A fitted model's guesses for possibly hypothetical materials (not simulated directly)

S2 Ti1 (space group R-3m), O atom occupying a S lattice site, growth conditions giving the lowest defect formation energy; ML-r2SCAN+rVV10 with HSE06 band edges (remark: further charges may be stable); formation energy with Fermi level in mid gap: 0.55 eV
Cu1 In2 P1 Se2 (space group I-4m2), interstitial Pt; an ML model of the study of a defect (r2SCAN+rVV10, against HSE06's band edges) (remark: further charges may be stable); defect's formation energy in mid-gap, under the growth that favours it: 2.46 eV
Ba1 Cu1 S3 Sc1 (space group Cmcm), vanadium atom occupying a Sc lattice site, growth conditions giving the lowest defect formation energy; ML-r2SCAN with HSE06 band edges (remark: further charges may be stable); formation energy with Fermi level in mid gap: 0.45 eV
Al5 As9 Be2 Si2 (space group C222), Sb atom occupying a Si lattice site; an ML model of the study of a defect (r2SCAN, against HSE06's band edges) (remark: further charges may be stable); defect's formation energy in mid-gap, under the growth that favours it: 0.89 eV
Al1 As1 Si2 (space group R3m), Ge atom occupying an As lattice site, growth conditions giving the lowest defect formation energy; ML-r2SCAN with HSE06 band edges (remark: further charges may be stable); formation energy with Fermi level in mid gap: 0.43 eV
CuMg2GaSe4 (space group I-42m), Ho on Cu's site, in the growth that favours it most; ML-r2SCAN with HSE06 band edges (remark: further charges may be stable); formation energy with Fermi level in mid gap: 2.18 eV
Ag5 Cs1 Te3 (space group P42/mnm), O atom occupying a Te lattice site, growth conditions giving the lowest defect formation energy; ML-r2SCAN+rVV10 with HSE06 band edges (remark: further charges may be stable); formation energy with Fermi level in mid gap: 1.81 eV
Cu2 In2 Mg1 Pb4 S12 Zn3 (space group C2/m), Pb-on-Cu antisite defect, growth conditions giving the lowest defect formation energy; ML-r2SCAN with HSE06 band edges (remark: further charges may be stable); formation energy with Fermi level in mid gap: 0.94 eV
Al2 O4 Ra1 (space group P6322), Al vacancy, growth conditions giving the lowest defect formation energy; ML-r2SCAN with HSE06 band edges (remark: further charges may be stable); formation energy with Fermi level in mid gap: 4.11 eV
B6 Ba1 K1 O12 Y1 (space group P-1), interstitial H; an ML model of the study of a defect (r2SCAN, against HSE06's band edges) (remark: further charges may be stable); defect's formation energy in mid-gap, under the growth that favours it: 1.50 eV
F6 Sn1 Zr1 (space group P2/c), interstitial H, growth conditions giving the lowest defect formation energy; ML-r2SCAN+rVV10 with HSE06 band edges (remark: further charges may be stable); formation energy with Fermi level in mid gap: 1.48 eV
Au1 Cs1 K2 O2 (space group Pnma), Ca atom occupying an Au lattice site, growth conditions giving the lowest defect formation energy; ML-r2SCAN with HSE06 band edges (remark: further charges may be stable); formation energy with Fermi level in mid gap: 2.48 eV
Co1 Cu1 O2 (space group P-1), native Co interstitial, growth conditions giving the lowest defect formation energy; ML-r2SCAN with HSE06 band edges (remark: further charges may be stable); formation energy with Fermi level in mid gap: 4.02 eV
Ag3AuSeS (space group I213), Mo on Ag's site, in the growth that favours it most; ML-r2SCAN with HSE06 band edges (remark: further charges may be stable); formation energy with Fermi level in mid gap: 3.10 eV
O15 Pb5 Ti4 Zr1 (space group P4), Te atom occupying a Pb lattice site, growth conditions giving the lowest defect formation energy; ML-r2SCAN+rVV10 with HSE06 band edges (remark: further charges may be stable); formation energy with Fermi level in mid gap: 0.68 eV
Bi2 Ca2 Se5 (space group P-3m1), interstitial H, growth conditions giving the lowest defect formation energy; ML-r2SCAN+rVV10 with HSE06 band edges (remark: further charges may be stable); formation energy with Fermi level in mid gap: 1.38 eV